Machine-learning estimates, not calculations

The selenium-arsenic pair (Se_{N}–As_{N}) in wurtzite AlN was studied in ML-predicted HSE06, where its association energy (As_{N}^+2 + Se_{N}^+1 -> (As_{N}–Se_{N})^+3, positive means attraction) equals -0.4 eV.
Within ML-estimated HSE06, the beryllium-arsenic pair (Be_{i}–As_{Si}) in c-Si is found to have an association energy (As_{Si}^+1 + Be_{i}^0 -> (As_{Si}–Be_{i})^+1, positive means attraction) of 0.29 eV.
Within estimated HSE06, the nitrogen-germanium pair (N_{O}–Ge_{Hf}) in zircon-type HfSiO4 is found to have an association energy (Ge_{Hf}^0 + N_{O}^+1 -> (Ge_{Hf}–N_{O})^+1, positive means attraction) of 0.99 eV.
Within estimated HSE06, the vacancy-antimony pair (V_{S}–Sb_{W}) in 2H-WS2 is found to have an association energy (neutral defects, positive means attraction) of 0.4 eV.
The tellurium-molybdenum pair (Te_{O}–Mo_{Hf}) in baddeleyite-type HfO2 was studied in ML-estimated HSE06, where its association energy (Mo_{Hf}^+1 + Te_{O}^0 -> (Mo_{Hf}–Te_{O})^+1, positive means attraction) equals 0.73 eV.
Within estimated HSE06, K on Si's site next to P on Si's site in α-quartz SiO2 (P3221) is found to have an association energy (neutral defects, positive means attraction) of 6.57 eV.
Within ML-HSE06, the fluorine-oxygen pair (F_{i}–O_{C}) in diamond (C) is found to have an association energy (Fermi level at the valence band maximum, positive means attraction) of 5.27 eV.
The zinc-iodine pair (Zn_{i}–I_{Te}) in sphalerite ZnTe was studied in estimated HSE06, where its association energy (I_{Te}^+1 + Zn_{i}^0 -> (I_{Te}–Zn_{i})^+1, positive means attraction) equals 0.32 eV.
Within surrogate HSE06, Mg on Sn's site next to interstitial F in alpha-SnO (P4/nmm) is found to have an association energy (neutral defects, positive means attraction) of 0.52 eV.
Within ML-HSE06, the iron-copper pair (Fe_{i}–Cu_{Zn}) in wurtzite ZnO is found to have an association energy (neutral defects, positive means attraction) of 1.11 eV.
The potassium-copper pair (K_{Al}–Cu_{Al}) in sapphire (Al2O3) was studied in surrogate HSE06, where its association energy (Cu_{Al}^-1 + K_{Al}^-1 -> (Cu_{Al}–K_{Al})^-2, positive means attraction) equals 0.74 eV.
Within ML-estimated HSE06, the nitrogen-silver pair (N_{O}–Ag_{In}) in monoclinic InGaZnO4 (P2/m) (long-range-ordered alloy) is found to have an association energy (Ag_{In}^-2 + N_{O}^+4 -> (Ag_{In}–N_{O})^+2, positive means attraction) of 3.47 eV.
The zirconium-tantalum pair (Zr_{Ga}–Ta_{Ga}) in monoclinic Ga2O3 was studied in estimated HSE06, where its association energy (Ta_{Ga}^+1 + Zr_{Ga}^+1 -> (Ta_{Ga}–Zr_{Ga})^+2, positive means attraction) equals -0.26 eV.
Within ML-estimated HSE06, the potassium-indium pair (K_{i}–In_{Ga}) in wurtzite GaN is found to have an association energy (In_{Ga}^0 + K_{i}^+1 -> (In_{Ga}–K_{i})^+1, positive means attraction) of 0.08 eV.
Within surrogate HSE06, Li on B's site next to Zn on B's site in h-BN (P63/mmc) is found to have an association energy (Li_{B}^+1 + Zn_{B}^0 -> (Li_{B}–Zn_{B})^+1, positive means attraction) of 1.62 eV.
Within estimated HSE06, P on Ge's site next to Se on Si's site in zinc-blende SiGe (F-43m) (an ordered alloy) is found to have an association energy (P_{Ge}^+1 + Se_{Si}^0 + 2 e⁻ -> (P_{Ge}–Se_{Si})^-1, positive means attraction) of 0.91 eV.
The phosphorus-bismuth pair (P_{Si}–Bi_{C}) in 4H-SiC was studied in ML-HSE06, where its association energy (neutral defects, positive means attraction) equals 1.94 eV.
Within ML-estimated HSE06, the hydrogen-tin pair (H_{i}–Sn_{Ge}) in argutite (GeO2) is found to have an association energy (Fermi level at the conduction band minimum, positive means attraction) of 0.01 eV.
Within ML-predicted HSE06, the carbon-beryllium pair (C_{Si}–Be_{Si}) in beta-Si3N4 (P63/m) is found to have an association energy (Fermi level at the conduction band minimum, positive means attraction) of -2.05 eV.
Within estimated HSE06, the tantalum-fluorine pair (Ta_{La}–F_{O}) in hexagonal La2O3 is found to have an association energy (Fermi level at the conduction band minimum, positive means attraction) of 0.45 eV.
Within surrogate HSE06, the titanium-titanium pair (Ti_{Mo}–Ti_{Mo}) in 2H-MoS2 (P63/mmc) is found to have an association energy (Fermi level at the valence band maximum, positive means attraction) of 0.12 eV.
Within estimated HSE06, the carbon-vacancy pair (C_{i}–V_{La}) in rhombohedral LaAlO3 (R-3c) is found to have an association energy (V_{La}^-3 + C_{i}^-1 -> (V_{La}–C_{i})^-4, positive means attraction) of 0.2 eV.
Sr on Zr's site next to interstitial O in monoclinic ZrO2 (P21/c) was studied in surrogate HSE06, where its association energy (Sr_{Zr}^-2 + O_{i}^0 -> (Sr_{Zr}–O_{i})^-2, positive means attraction) equals 0.62 eV.
The fluorine-beryllium pair (F_{i}–Be_{Ga}) in zinc-blende GaAs (F-43m) was studied in ML-estimated HSE06, where its association energy (Be_{Ga}^-1 + F_{i}^-1 -> (Be_{Ga}–F_{i})^-2, positive means attraction) equals -0.3 eV.
Within estimated HSE06, F on P's site next to Sc on Ga's site in zinc-blende GaP (F-43m) is found to have an association energy (F_{P}^-2 + Sc_{Ga}^0 -> (F_{P}–Sc_{Ga})^-2, positive means attraction) of 0.99 eV.